In what follows, the ML-estimated energy gap of InB₄Sb₅ is taken as 0.86 eV.
Er₂Zr₀.₀₅Sn₁.₉₅O₇ is characterized by an ML-estimated band gap of 4.56 electronvolts.